Machine-learning estimates, not calculations

bixbyite In2O3 in Ia-3, interstitial Mn next to interstitial O; surrogate hybrid DFT (HSE06) (remark: shallow levels aren't counted); transition level above valence band (+2/+1) 1.39 eV
hexagonal lanthanum oxide in P-3m1, trigonal, Hf–Mg complex (HfLa–MgLa); surrogate hybrid DFT (HSE06) (remark: shallow levels aren't counted); transition level above valence band (0/-2) 4.96 eV
rock-salt magnesium oxide, Sc–Cl complex (Sc_Mg–Cl_i); ML-estimated hybrid DFT (HSE06) (remark: shallow levels aren't counted); transition level above valence band (+2/+1) 2.57 eV
HfSiO4 in I41/amd, La on Hf's site next to a vacancy of Hf; ML-estimated hybrid DFT (HSE06) (remark: shallow levels aren't counted); transition level above valence band (-3/-5) 2.62 eV
c-boron nitride, C–La complex (CN–LaB); ML-predicted hybrid DFT (HSE06) (remark: shallow levels aren't counted); transition level above valence band (+2/+1) 0.31 eV
zinc-blende InP in F-43m, interstitial F next to interstitial In; ML-hybrid DFT (HSE06) (remark: shallow levels aren't counted); transition level above valence band (+2/0) 0.91 eV
zinc-blende aluminum arsenide in F-43m, cubic, C–N complex (C_Al–N_i); surrogate hybrid DFT (HSE06) (remark: shallow levels aren't counted); transition level above valence band (0/-2) 2.05 eV
β-gallium oxide, Cu–vacancy complex (CuGa–VGa); ML-estimated hybrid DFT (HSE06) (remark: shallow levels aren't counted); transition level above valence band (+2/+1) 0.43 eV
monoclinic InGaZnO4 (IGZO) in P2/m, monoclinic, Ca–N complex (CaZn–NO), ordered alloy; ML-predicted hybrid DFT (HSE06) (remark: shallow levels aren't counted); transition level above valence band (0/-1) 2.11 eV
C-type scandium oxide, F–Fe complex (F_i–Fe_i); ML-estimated hybrid DFT (HSE06) (remark: shallow levels aren't counted); transition level above valence band (+2/+1) 1.84 eV
2H-tungsten disulfide, Li–S complex (Li_i–S_i); estimated hybrid DFT (HSE06) (remark: shallow levels aren't counted); transition level above valence band (+1/0) 0.87 eV
monoclinic HfZrO4 (HZO) in Pc, monoclinic, Sr–Sr complex (SrHf–SrZr), ordered alloy; surrogate hybrid DFT (HSE06) (remark: shallow levels aren't counted); transition level above valence band (0/-2) 1.38 eV
zinc-blende silicon carbide, Cl–Lu complex (ClC–LuSi); ML-hybrid DFT (HSE06) (remark: shallow levels aren't counted); transition level above valence band (+1/0) 2.13 eV
monoclinic hafnium oxide in P2_1/c, monoclinic, F–Na complex (FO–NaHf); surrogate hybrid DFT (HSE06) (remark: shallow levels aren't counted); transition level above valence band (+1/0) 0.61 eV
zinc-blende GaP in F-43m, B on Ga's site next to W on Ga's site; ML-hybrid DFT (HSE06) (remark: shallow levels aren't counted); transition level above valence band (+1/0) 1.43 eV
cubic Y2O3 in Ia-3, N on O's site next to interstitial Li; ML-predicted hybrid DFT (HSE06) (remark: shallow levels aren't counted); transition level above valence band (+5/+3) 1.09 eV
cubic diamond (carbon), Al–Cr complex (Al_C–Cr_i); surrogate hybrid DFT (HSE06) (remark: shallow levels aren't counted); transition level above valence band (0/-1) 4.77 eV
wurtzite ZnO in P63mc, Re on Zn's site next to S on O's site; estimated hybrid DFT (HSE06) (remark: shallow levels aren't counted); transition level above valence band (+3/+2) 1.06 eV
α-quartz SiO2 in P3221, Al on Si's site next to interstitial O; ML-predicted hybrid DFT (HSE06) (remark: shallow levels aren't counted); transition level above valence band (+1/0) 1.15 eV
2H-molybdenum disulfide, Ag–Cl complex (AgMo–ClS); ML-estimated hybrid DFT (HSE06) (remark: shallow levels aren't counted); transition level above valence band (0/-1) 0.47 eV
tetragonal strontium titanate, P–Zr complex (PTi–ZrTi); ML-estimated hybrid DFT (HSE06) (remark: shallow levels aren't counted); transition level above valence band (+1/-1) 3.28 eV
wurtzite gallium nitride in P6_3mc, hexagonal, C–Mn complex (C_N–Mn_i); surrogate hybrid DFT (HSE06) (remark: shallow levels aren't counted); transition level above valence band (+1/0) 2.27 eV
rhombohedral lanthanum aluminate in R-3c, rhombohedral, Ca–Se complex (CaLa–SeO); ML-estimated hybrid DFT (HSE06) (remark: shallow levels aren't counted); transition level above valence band (+3/+1) 0.9 eV
sinoite (disilicon dinitride oxide), Sn–Zr complex (SnSi–ZrSi); surrogate hybrid DFT (HSE06) (remark: shallow levels aren't counted); transition level above valence band (0/-2) 4.7 eV
rutile TiO2 in P42/mnm, In on Ti's site next to Sc on Ti's site; ML-hybrid DFT (HSE06) (remark: shallow levels aren't counted); transition level above valence band (+1/0) 0.27 eV
diamond cubic silicon, Mn–Ni complex (Mn_i–Ni_i); ML-predicted hybrid DFT (HSE06) (remark: shallow levels aren't counted); transition level above valence band (+2/+1) 0.3 eV
ZrSiO4 in I41/amd, Hf on Zr's site next to La on Zr's site; ML-hybrid DFT (HSE06) (remark: shallow levels aren't counted); transition level above valence band (+1/0) 0.16 eV
theta-alumina, C–vacancy complex (CO–VO); ML-hybrid DFT (HSE06) (remark: shallow levels aren't counted); transition level above valence band (+5/+4) 0.73 eV
β-silicon nitride, O–Fe complex (O_N–Fe_i); ML-estimated hybrid DFT (HSE06) (remark: shallow levels aren't counted); transition level above valence band (-2/-3) 5.25 eV
wurtzite aluminum nitride, Li–Mn complex (Li_Al–Mn_i); surrogate hybrid DFT (HSE06) (remark: shallow levels aren't counted); transition level above valence band (-1/-2) 4.77 eV
diamond-cubic germanium, P–Na complex (P_Ge–Na_i); ML-hybrid DFT (HSE06) (remark: shallow levels aren't counted); transition level above valence band (+2/0) 0.52 eV
rutile tin dioxide, Al–Si complex (AlSn–SiSn); estimated hybrid DFT (HSE06) (remark: shallow levels aren't counted); transition level above valence band (0/-1) 1.2 eV